Learned estimates of DFT results for possibly hypothetical materials.

When cubic Ca₃BiN(110) contacted by cubic Ni₃Si(111) is calculated with ML-r²SCAN+rVV10 with HSE06 band edges (remark: this method failed a lab check), the Schottky barrier height for electrons is 0.99 eV. When IrPtZn₄P₂ (space group P6̄m2, No. 187) is calculated with ML-DFT (r2SCAN), the bulk modulus K is 146 GPa. We ran ML-DFT (r2SCAN) on MnZn3Cu2Ni2 (space group R-3m) and found that its bulk modulus K is 144 GPa. When CdB3AsSe4 (space group P1) is calculated with ML-DFT (r2SCAN), the high-frequency dielectric constant is 7.93. When an AgNb₀.₅Ta₀.₅O₃/CaHfO₃ heterostructure (substrate: KTaO₃(001)) is calculated with an ML model of a dielectric-dependent hybrid + SOC (remark: this method failed a lab check), the hole barrier from AgTa₀.₅Nb₀.₅O₃ into CaHfO₃ is 1.08 eV. We ran ML-DFT (PBEsol) on SrZnIn2Sn (space group I4mm) and found that its ρ(300 K) is 25.1 μΩ cm. When the OsB₂/InP(001) contact is calculated with ML-DFT (r2SCAN), the interface energy E_int is 1.51 J/m2. When a neutral missing strontium atom (v_Sr) in Sr₃Ca₃YO₈ (space group F4̄3m, No. 216) (Sr-rich conditions) is calculated with ML-DFT (r2SCAN), the formation energy E_f is 7.89 eV. When amorphous (Lu₂O₃)₀.₃₅₈(TiO₂)₀.₃₀₇(ZrO₂)₀.₂₃₄(Al₂O₃)₀.₁₀₂ is calculated with ML-r²SCAN+rVV10 (remark: a learned potential made the glass), the ΔE_form is -3.61 eV per atom. When amorphous In₂₈Te₇₂ is calculated with ML-r²SCAN+rVV10 (remark: a learned potential made the glass), the elastic modulus is 23.4 GPa. We ran ML-DFT (r2SCAN) on Mn₂Cu₂Te₃Se (space group P321, No. 150) and found that its enthalpy of formation is -0.36 eV per atom. When Nb₃N₂F(101̄4) surface (space group R3̄m, No. 166) is calculated with ML-DFT (PBEsol), the work function is 3.51 eV.